formula; functional; remark; estimated Tauc-plot optical bandgap [eV]
melt-quenched amorphous Ge57K10Se33; ML-r²SCAN with HSE06's shift; "a learned potential made the glass; this method failed a lab check"; 0.7
melt-quenched amorphous Ti0.55La0.26Ge0.19O1.87; ML-r²SCAN with HSE06's shift; "a learned potential made the glass; this method failed a lab check"; 4.3
melt-quenched amorphous Ta0.68Ba0.19Ti0.08P0.05O2.175; ML-r²SCAN with HSE06's shift; "a learned potential made the glass; this method failed a lab check"; 4.6
melt-quenched amorphous Sn0.83In0.17O1.915; ML-r²SCAN with HSE06's shift; "a learned potential made the glass; this method failed a lab check"; 2.1
amorphous Sb39Ge14S47; ML-r²SCAN with HSE06's shift; "a learned potential made the glass; this method failed a lab check"; 0.9
melt-quenched amorphous Ge23Sb39Te38; ML-r²SCAN with HSE06's shift; "a learned potential made the glass; this method failed a lab check"; 0.3
melt-quenched amorphous La0.54Mg0.46O1.27; ML-r²SCAN with HSE06's shift; "a learned potential made the glass; this method failed a lab check"; 4.9
amorphous Si70Lu23Hf7 oxynitride with 50% N; ML-r²SCAN with HSE06's shift; "a learned potential made the glass; this method failed a lab check"; 4.3